| formula | symmetry | case | functional | remark | (+1/0) defect level above the top of the valence band [eV] |
|---|---|---|---|---|---|
| NbTaAc$_2$O$_8$ | C2/m | Nb self-interstitial (Nb$_{\mathrm{i}}$) | ML-DD-RSH-CAM | further charges may be stable | 4.84 |
| Al$_4$Ba$_3$O$_9$ | P-1 | Si replacing Al (Si$_{\mathrm{Al}}$) | ML-HSE | further charges may be stable | 5.25 |
| Al$_2$SnB$_2$O$_6$F$_2$ | I4$_1$/amd | Fe replacing O (Fe$_{\mathrm{O}}$) | ML-DD-RSH-CAM | further charges may be stable | 3.23 |
| NbAgRb$_2$S$_4$ | Fddd | H at an interstitial site (H$_{\mathrm{i}}$) | ML-HSE | further charges may be stable | 1.81 |
| GeSi$_2$O$_6$ | C2/c | N replacing O (N$_{\mathrm{O}}$) | ML-HSE | further charges may be stable | 1.10 |
| Al$_2$Sr$_3$P$_4$ | C2/c | S replacing P (S$_{\mathrm{P}}$) | ML-r²SCAN with HSE06 band edges | further charges may be stable | 1.92 |
| HfAg$_2$F$_6$ | P-62m | Nb replacing Hf (Nb$_{\mathrm{Hf}}$) | ML-r²SCAN with HSE06 band edges | further charges may be stable | 3.20 |
| LiCdAl3Si3O12 | P-3 | Li on Al's site | ML-r²SCAN with HSE06 band edges | further charges may be stable | 0.93 |
| Cd2SeS | P3m1 | F on S's site | ML-HSE | further charges may be stable | 1.73 |
| Zn$_3$Te$_2$Se | Cc | Se-on-Zn antisite defect (Se$_{\mathrm{Zn}}$) | ML-DD-RSH-CAM | further charges may be stable | 0.54 |
| Sr$_7$SiB$_6$O$_{18}$ | P2$_1$ | vacant B site (Va$_{\mathrm{B}}$) | ML-r²SCAN with HSE06 band edges | further charges may be stable | 1.54 |
| Mg$_9$Sr$_6$As$_5$N$_5$ | P6$_3$/mmc | Al replacing Mg (Al$_{\mathrm{Mg}}$) | ML-HSE | further charges may be stable | 1.87 |
| Nb$_4$SnCa$_6$O$_{18}$ | R-3m | Nd replacing Ca (Nd$_{\mathrm{Ca}}$) | ML-r²SCAN with HSE06 band edges | further charges may be stable; 4f levels left out | 4.19 |
| HfSrN$_2$ | R-3m | H at an interstitial site (H$_{\mathrm{i}}$) | ML-DD-RSH-CAM | further charges may be stable | 1.27 |
| Nb$_3$Sb$_2$Te$_5$ | I-43m | F replacing Te (F$_{\mathrm{Te}}$) | ML-r²SCAN with HSE06 band edges | further charges may be stable | 0.73 |
| Al$_2$La$_4$O$_9$ | P2$_1$/c | Hf replacing La (Hf$_{\mathrm{La}}$) | ML-r²SCAN with HSE06 band edges | further charges may be stable | 5.25 |
| CaSb$_2$O$_6$ | P-31m | La replacing Ca (La$_{\mathrm{Ca}}$) | ML-HSE | further charges may be stable | 4.73 |
| CaGa2O4 | P21/c | Ga on Ca's site | ML-r²SCAN with HSE06 band edges | further charges may be stable | 3.92 |
| SbSe$_2$ | C2/m | Cl replacing Se (Cl$_{\mathrm{Se}}$) | ML-HSE | further charges may be stable | 1.13 |
| As$_2$Se$_3$ | C2/m | Sn replacing As (Sn$_{\mathrm{As}}$) | ML-r²SCAN+rVV10 with HSE06 band edges | further charges may be stable | 0.61 |
| ScLiO$_2$ | R-3m | Sc-on-Li antisite defect (Sc$_{\mathrm{Li}}$) | ML-r²SCAN with HSE06 band edges | further charges may be stable | 5.13 |
| WO$_3$ | P2$_1$/m | Ni replacing W (Ni$_{\mathrm{W}}$) | ML-r²SCAN+rVV10 with HSE06 band edges | further charges may be stable | 0.85 |
| Mg2HgS3 | Fdd2 | La on Hg's site | ML-r²SCAN with HSE06 band edges | further charges may be stable | 2.68 |
| Al$_4$NiO$_7$ | C2/c | vacant Al site (Va$_{\mathrm{Al}}$) | ML-r²SCAN with HSE06 band edges | further charges may be stable | 0.76 |